Machine-learning estimates, not calculations

We ran ML-HSE06 on a nearest-neighbor pair of germanium in place of one titanium atom and beryllium in place of one strontium atom in tetragonal SrTiO3 (remark: shallow levels aren't counted) and found that its ε(+2/0) referenced to the valence band edge is 0.5 eV.
When a Fe atom occupying a Ti site paired with a Li atom occupying a Ti site in anatase TiO2 [I41/amd] is calculated with estimated HSE06 (remark: shallow levels aren't counted), the location of ε(+1/0) above the valence band edge is 1.11 eV.
When scandium on the hafnium site next to tungsten substituting for hafnium in polar orthorhombic HfO2 is calculated with ML-predicted HSE06 (remark: shallow levels aren't counted), the E(-5/-7) − E_VBM is 5.92 eV.
When a nearest-neighbor pair of Sn in place of one Si atom and Cl replacing a Si atom in Si-I is calculated with ML-HSE06 (remark: shallow levels aren't counted), the +2/+1 ionization level above the VBM is 0.55 eV.
When titanium at an yttrium site next to an extra, interstitial chlorine atom in bixbyite Y2O3 is calculated with ML-estimated HSE06 (remark: shallow levels aren't counted), the transition level above valence band (+2/+1) is 1.84 eV.
When substitutional magnesium on the gallium sublattice paired with molybdenum substituting for gallium in beta-Ga2O3 [C2/m] is calculated with surrogate HSE06 (remark: shallow levels aren't counted), the transition level for 0/-1 relative to the VBM is 3.6 eV.
When Nb at a site normally held by Ga and a single B atom replacing Ga side by side in alpha-GaN is calculated with ML-predicted HSE06 (remark: shallow levels aren't counted), the position of the +1/0 level above the VBM is 2.65 eV.
When a single Zn atom replacing Mo next to N on the S sublattice in 2H-MoS2 [P63/mmc] is calculated with estimated HSE06 (remark: shallow levels aren't counted), the E(-1/-2) − E_VBM is 0.81 eV.
When a nearest-neighbor pair of a Zr_Si substitution and a P atom occupying a Si site in β-Si3N4 is calculated with estimated HSE06 (remark: shallow levels aren't counted), the +1/-1 charge-state transition energy above the VBM is 3.65 eV.
We ran ML-predicted HSE06 on Cl on the Si sublattice as a nearest neighbour of substitutional Mg on the C site in 3C-SiC (remark: shallow levels aren't counted) and found that its thermodynamic +3/+2 level above the valence band is 0.1 eV.
We ran estimated HSE06 on Se at a site normally held by P next to Na substituting for In in zinc-blende InP (remark: shallow levels aren't counted) and found that its location of ε(0/-1) above the valence band edge is 0.12 eV.
We ran ML-predicted HSE06 on Li at a site normally held by Al and an interstitial Fe atom on neighbouring sites in α-Al2O3 (remark: shallow levels aren't counted) and found that its +2/+1 level relative to the VBM is 0.68 eV.
We ran estimated HSE06 on an Ag atom occupying a Hf site next to substitutional C on the Zr sublattice in HfZrO4 [Pc] (an ordered alloy) (remark: shallow levels aren't counted) and found that its position of the -5/-7 level above the VBM is 5.37 eV.
We ran surrogate DFT-HSE06 on S incorporated on the O sublattice next to vanadium in an interstitial position in bixbyite indium oxide [#206] (remark: shallow levels aren't counted) and found that its (7+/5+) thermodynamic transition level above the valence band edge is 0.08 eV.
When a Na_Zr substitution beside Ga on the Zr site in monoclinic ZrO2 is calculated with surrogate HSE06 (remark: shallow levels aren't counted), the ε(-1/-2) above the valence band maximum is 1.13 eV.
When the Si vacancy and a single C atom replacing O on neighbouring sites in α-quartz SiO2 [P3221] is calculated with ML-HSE06 (remark: shallow levels aren't counted), the E(+1/0) − E_VBM is 3.84 eV.
We ran estimated HSE06 on the nearest-neighbour configuration of Ge occupying one Al site and C at an interstitial site in w-AlN (remark: shallow levels aren't counted) and found that its 0/-1 charge-state transition energy above the VBM is 3.27 eV.
We ran ML-HSE06 on Na substituting for Ga and B at a site normally held by Ga on neighbouring sites in crystalline InGaZnO4, with Ga and Zn ordered in rows (remark: shallow levels aren't counted) and found that its transition level above valence band (-1/-2) is 1.35 eV.
When Cr at an interstitial site adjacent to Be occupying one C site in C [Fd-3m] is calculated with ML-estimated HSE06 (remark: shallow levels aren't counted), the thermodynamic charge transition level (+2/+1) from the valence band is 0.25 eV.
We ran ML-predicted HSE06 on a complex of a N_O substitution and a Te_O substitution in cubic Sc2O3 [Ia-3] (remark: shallow levels aren't counted) and found that its transition level above valence band (+7/+6) is 0.24 eV.
We ran estimated HSE06 on Na on La's site next to Y on La's site in A-type La2O3 (remark: shallow levels aren't counted) and found that its ε(0/-2) − E_V is 1.21 eV.
We ran ML-HSE06 on F on As's site next to Na on Ga's site in zinc-blende GaAs (remark: shallow levels aren't counted) and found that its ε(0/-2) referenced to the valence band edge is 1.22 eV.
When the nearest-neighbour pair of the Na-on-B substitution and substitutional P on the B site in c-BAs is calculated with ML-predicted HSE06 (remark: shallow levels aren't counted), the position of the +2/+1 level above the VBM is 0.05 eV.
We ran estimated HSE06 on a nearest-neighbor pair of Nb substituting for Si and Ga at a Si site in ZrSiO4 [I41/amd] (remark: shallow levels aren't counted) and found that its transition level above valence band (0/-1) is 4.94 eV.